Approximate values from a learned model for possibly hypothetical materials.

* Co₂Sc₂O₃Se₂ in Immm, orthorhombic: ML-r²SCAN+U, with HSE06's ε∞ static dielectric constant 24
* BaB4O7 in Pmn21: ML-r²SCAN static dielectric constant 9
* CsBa₂SiO₄F in I4/mcm, tetragonal: ML-r²SCAN static dielectric constant 12
* La₃NbO₇ in P2₁, monoclinic: ML-HSE static dielectric constant 33
* K₇H₇C₃NF₅ in P4bm, tetragonal: ML-r²SCAN and r²SCAN+rVV10 static dielectric constant 6.0
* Mn9Zn2CuO12 in P3: ML-r²SCAN static dielectric constant 14
* C₅H₆N₂O₅ in P-1, triclinic: ML-r²SCAN static dielectric constant 4.6
* AcScTeO₆ in P312, trigonal: ML-r²SCAN static dielectric constant 13